Ba7Hf [Fm-3m] was studied in ML-r2SCAN, where its elastic constant (C12) equals 9 GPa. Within ML-r2SCAN, cubic Gd$_{4}$Mo$_{4}$Ir$_{6}$O$_{15}$ [Fd-3m] is found to have an interband ε2 (1.25 eV) of 7.4. tetragonal Hf$_{4}$FeAl [P4/mcc] was studied in ML-r2SCAN, where its interband ε2 (1 eV) equals 42.6. Within ML-r2SCAN, monoclinic SrPO$_{2}$F [P2$_{1}$/m] is found to have an isochoric specific heat at 298 K of 0.569 J/(g K).